Estimates, from a fitted model

Columns: ML-estimated Debye temperature θ_D [K]; ML-estimated highest phonon frequency [cm⁻¹]
Co₃GeN | 370 603
Mg0.7Cd0.3Cr2O4 | 570 696
cubic Gd₂Ti₀.₀₈Zr₁.₉₂O₇ (Fd-3m) | 510 782
Zr₅MnSn₃ | 300 272
NaS₃F₁₉ | 170 1106
La2Ni | 160 158
tetragonal SrLaCoSe₄ (I4/mmm) | 220 246
BrCl | 130 414
LaGe4IrO2 | 280 498
AgCu₄Sm₀.₀₆Yb₀.₉₄ | 280 266
Tm0.95Er0.05PtP | 260 308
tetragonal EuIr₂Ge₂ (I4/mmm) | 230 272
Re₀.₈Mn₀.₂ | 380 182
AgCl₀.₉Br₀.₁ | 160 145
ZrP₁.₈S₀.₂ | 490 431
LaSiNi4 | 360 335
Co₂₃N₆ | 390 604
Zr₃Bi | 180 219
Ir₀.₉Rh₀.₁Te₂ | 230 205
Ta3Cu | 270 244
Ce3Rh4Pd3 | 220 230
La₃P₄Sn₁₃ | 220 230
BaFeGe₃ | 270 259
Pd₅InSe₀.₉S₀.₁ | 240 236
Si₄Ni₄Mo | 480 460
Li6Ta3Cr | 240 420
CrSeBr | 210 294
YGeAu0.9Ag0.1 | 290 208
SrOs₂P₂ | 290 438
ZrPt2In | 200 174
Ce₀.₆Zr₀.₄IrSb | 240 220
Ce₂Si₅Pd₃ | 340 400